According to ML-r2SCAN, HgCdBa2Te4 (space group I-42m) has a direction-averaged phonon thermal conductivity of the isotopically pure crystal at 300 K from the Boltzmann transport equation with r2SCAN of 0.52 W/(m·K). According to ML-r2SCAN, ZrO4Ga (space group Cmmm) has a Drude plasma energy ħΩ_p of 2.27 eV. According to ML-r2SCAN+rVV10, ordered AlSb0.75P0.25 (space group I-42m) has an enthalpy of formation of -0.34 eV per atom. According to ML-r2SCAN, ScFeO2 (space group P2/c) has a bulk modulus B of 150 GPa. According to ML-r2SCAN+rVV10, amorphous Al38Si36Ta26 oxide (remark: a learned potential made the glass) has a mass density of 4.11 g cm⁻³. At the ML-r2SCAN level, Mg31WC48 (space group Cm) shows an enthalpy of formation of 0.15 eV per atom. At the ML-r2SCAN level, Ga and Nb on each other's sites in Nb2CGa (space group P63/mmc) (charge: 0) shows an antisite pair formation energy (nearby sites) of 3.92 eV. At the ML-HSE06 with spin-orbit coupling level, Ca3Sn4PbSe8 (space group R-3m) shows a predicted band gap of 0.53 eV.